# ML estimates (not first-principles results)

ML-r²SCAN run on rhombohedral K4ZnAs2 (R-3m), at 300 K finished: median speed (heat carriers) = 1.8 km/s
ML-r²SCAN run on ScAs3S6 (P21/m), at 300 K finished: median speed (heat carriers) = 2.1 km/s
ML-r²SCAN run on monoclinic SrBiF7 (P2_1/m), at 300 K finished: median speed (heat carriers) = 1.7 km/s
ML-r2SCAN+U run on La2Mn2O7 (Fd-3m), at 300 K finished: median speed (heat carriers) = 3.3 km/s
ML-r2SCAN+rVV10 run on monoclinic Rb2KBP2 (C2/c), at 300 K finished: median speed (heat carriers) = 1.8 km/s
ML-r²SCAN run on orthorhombic Ba2YScCu2Te6 (Cmcm), at 300 K finished: median speed (heat carriers) = 1.7 km/s
ML-r²SCAN run on monoclinic Cu4GeSi2S7 (C2), at 300 K finished: median speed (heat carriers) = 2.9 km/s
ML-r2SCAN+rVV10 run on trigonal CsBa2BiI2 (P-3m1), at 300 K finished: median speed (heat carriers) = 1.16 km/s
ML-r2SCAN+rVV10 run on orthorhombic CsDy2Cl7 (Pnma), at 300 K finished: median speed (heat carriers) = 1.4 km/s
ML-r²SCAN run on monoclinic Sr2GeSi3O10 (P2_1), at 300 K finished: median speed (heat carriers) = 2.7 km/s
ML-r2SCAN+U run on triclinic TlSr(SO4)F (P-1), at 300 K finished: median speed (heat carriers) = 1.6 km/s
ML-r2SCAN+rVV10 run on orthorhombic TlCaI3 (Pnma), at 300 K finished: median speed (heat carriers) = 1.04 km/s
ML-r²SCAN run on monoclinic Sr2ZnSe2F2 (P2/c), at 300 K finished: median speed (heat carriers) = 2.1 km/s
ML-r2SCAN+rVV10 run on orthorhombic RbCaI3 (Pnma), at 300 K finished: median speed (heat carriers) = 1.18 km/s
ML-r²SCAN run on rhombohedral tristrontium phosphate (R-3m), at 300 K finished: median speed (heat carriers) = 2.8 km/s
ML-r²SCAN run on CaHgO2 (R-3m), at 300 K finished: median speed (heat carriers) = 2.6 km/s